Rough figures, taken from calculations and perturbed at random.

Q: What is the approximate r²SCAN upper bound on the migration barrier (in all three dimensions) for diffusion of interstitial P in orthorhombic HfO₂ (Pca2₁, polar orthorhombic, +5 charge state)? A: 3.14 eV.
When diffusion of interstitial Ge in monoclinic ZrO₂ (P2₁/c, monoclinic, neutral) is treated with approximate r²SCAN, the upper bound on the migration barrier (in all three dimensions) is 2.47 eV.
Approximate r²SCAN upper bound on the migration barrier (in all three dimensions) for Au migration by the interstitial mechanism in BeO (P63mc, wurtzite, charge +1): 1.3 eV.
The value we adopt for the approximate r²SCAN upper bound on the migration barrier (within the (0 0 1) plane) of Va_{Si}-mediated P_{Si} diffusion in orthorhombic TiSi₂ (Fddd, C54) is about 1.0 eV.
Checked the approximate r²SCAN upper bound on the migration barrier (within the (0 1 0) plane) for diffusion of interstitial W in orthorhombic HfO₂ (Pca2₁, polar orthorhombic, +6 charge state) and got 2.63 eV.
[approximate r²SCAN] The upper bound on the migration barrier (in all three dimensions) for diffusion of interstitial Cr in tetragonal SnO (P4/nmm, tetragonal, neutral, unpaired electrons: 2) (remark: At the lowest form or the saddle a carrier is only weakly bound, and spreads over much of the supercell; If the spin changes on the way, to 4 unpaired electrons, the barrier in r2SCAN in the smaller cell could be as low as 1.52 eV) is 2.41 eV.
The value we adopt for the approximate r²SCAN upper bound on the migration barrier (in all three dimensions) of diffusion of interstitial Hf in trigonal SiO₂ (P3₂21, α-quartz, +2 charge state) (remark: The lowest form's or the saddle's largest moves, in the smaller cell and then in HSE06, add up to over 0.8 Å, so HSE06's value is less sure; At the highest saddle the closed shell isn't the lowest electronic state) is 2.24 eV.
Question: For diffusion of interstitial Cl in hexagonal BeO (P6₃mc, wurtzite, +1 charge state), what is the upper bound on the migration barrier (in all three dimensions) in approximate r²SCAN? Answer: about 1.91 eV.
In the case of diffusion of interstitial Sn in orthorhombic HfO₂ (Pca2₁, polar orthorhombic, +4 charge state) (remark: r2SCAN's barrier changed by +0.41 eV from the smaller supercell to the larger, so it may not be converged in the cell's size), the upper bound on the migration barrier (within the (0 1 0) plane) from approximate r²SCAN is 2.5 eV.
This section concerns diffusion of interstitial B in orthorhombic YF₃ (Pnma, orthorhombic, -1 charge state, unpaired electrons: 2) (remark: In HSE06 the form with 0 unpaired electrons is 0.13 eV lower, and its own barrier is 1.29 eV), whose upper bound on the migration barrier (in all three dimensions) in approximate r²SCAN is 0.96 eV.
The predicted upper bound on the migration barrier (in all three dimensions) for diffusion of interstitial Br in hexagonal GaN (P6₃mc, wurtzite, +1 charge state) (remark: In r2SCAN a form with the displaced host atom further from the guest, or the host further rearranged, lies up to 0.2 eV below the lowest compact form), using approximate r²SCAN, is 0.80 eV.
Next is diffusion of interstitial Mn in tetragonal ZrSiO₄ (I4₁/amd, zircon-type, neutral, unpaired electrons: 3), where approximate r²SCAN puts the upper bound on the migration barrier (in all three dimensions) at about 2.5 eV.
The approximate r²SCAN upper bound on the migration barrier (within the (2 0 -1) plane) for Mg migration by the interstitial mechanism in Al2O3 (C2/m, θ-phase, charge +2) is about 0.68 eV.
We report the approximate r²SCAN upper bound on the migration barrier (in all three dimensions) for diffusion of interstitial Au in orthorhombic HfO₂ (Pca2₁, polar orthorhombic, +3 charge state) as 3.19 eV.
In approximate r²SCAN, the upper bound on the migration barrier (within the (0 0 1) plane) associated with diffusion of interstitial K in monoclinic Al₂O₃ (C2/m, θ-phase, +1 charge state) is 3.1 eV.
Next is diffusion of interstitial W in orthorhombic HfO₂ (Pca2₁, polar orthorhombic, +2 charge state), where approximate r²SCAN puts the upper bound on the migration barrier (in all three dimensions) at about 4.27 eV.
Note on Va_{Ge}-mediated Ti_{Ge} diffusion in tetragonal GeO₂ (P4₂/mnm, rutile, -4 charge state): upper bound on the migration barrier (in all three dimensions) with approximate r²SCAN is 2.97 eV.
Density functional theory with approximate r²SCAN puts the upper bound on the migration barrier (in all three dimensions) for diffusion of interstitial In in orthorhombic HfO₂ (Pca2₁, polar orthorhombic, +1 charge state) at about 1.95 eV.
